Surrogate-model predictions

[ML-predicted HSE06] low quartz (SiO2), nearest-neighbour pair of one H atom in an interstitial position and the V_Si defect: binding energy (positive if they attract) (v_Si(-1) + H_i(+1) → v_Si–H_i(0)) = 3.61 eV
[estimated HSE06] monoclinic HfO2 (P21/c), F_i defect and one C atom in an interstitial position side by side: binding energy at E_F = the conduction band's bottom = -0.22 eV